ML-r2SCAN+U predicts that BaTi2Nb2O6 [No. 123] has an estimated band gap of 0.0 eV.